Estimates, from a fitted model

Columns: ML-estimated index n; ML-estimated thermal conductivity [W/mK]; ML-estimated Hill shear modulus [GPa]; ML-estimated band gap [eV]; ML-estimated heat of formation [eV/atom]
Cs2Co2S3O12 1.6 2.03 20.6 3.9 -1.76
La2Zr2W3O16 2.1 2.06 44.7 3.8 -3.00
Pr3Ga5O12 2.0 6.4 75 4.3 -2.86
PbSn6Se10 3.8 0.71 14.9 0.77 -0.44
CuSb2Te4 4.2 1.95 14.1 0.22 -0.14
H2Ba2S3O12 1.6 1.53 18.9 7.9 -2.07
InHO 2.2 4.49 14.9 2.4 -0.96
SrSO3 (strontium sulfite) 1.7 1.81 28.4 5.8 -2.45
CsNaP2H2O7 1.5 0.96 15.2 6.9 -2.21
RbMnCl3 (rubidium manganese trichloride) 1.7 1.17 12.1 5.4 -1.93
TlAg5Au2O6 2.8 0.90 16.6 1.1 -0.31
Pb0.516Cd0.2388Mn0.1592Sr0.085F2 1.7 0.78 24.5 4.7 -2.61
In2GaSb3 4.0 6.0 25.1 0.28 -0.16
Zn1.007Sb0.049Te0.2835Se0.6615 2.6 4.76 27.1 2.1 -0.74
CsYO2 1.9 2.41 46.6 4.8 -2.98
KAlTiO4 1.7 2.70 28.2 5.1 -3.13
Sr4Ti3S10Cl6W 2.4 0.87 16.7 1.7 -1.83
CoH3 2.5 18.9 68 2.0 0.09
orthorhombic KHgCl3(H2O)2 (Pnma, orthorhombic) 1.6 0.64 6.9 4.1 -1.11
Sr2CuGe2O7 1.7 3.03 36.9 3.0 -2.33
orthorhombic KCdBr3 (Pnma, orthorhombic) 1.8 0.54 9.6 4.0 -1.48
Cs3MnCl5 1.6 0.75 8.2 5.4 -2.12
BaAgF3 1.6 1.19 17.7 4.4 -2.89
NaTlF6 1.5 1.51 9.7 3.8 -1.84
(NH4)2PdBr6 2.0 1.35 6.7 1.9 -0.49
Co2O3 (cobaltic oxide) 2.9 17.2 113 1.5 -1.27
AgF3 2.2 2.27 11.5 1.9 -1.01
NaCaBr3(Rb2S)2 1.7 0.64 9.6 4.1 -1.84
tetragonal Rb3NiBr5 (I4/mcm, tetragonal) 1.7 0.68 5.9 2.0 -1.53
Tm2Sc4Mn2Pt2S15 2.9 1.72 33.4 1.0 -1.58
IF3 (iodine trifluoride) 1.7 1.14 8.9 3.1 -1.33
Sn3Sb2O8 2.1 2.96 33.8 3.0 -1.70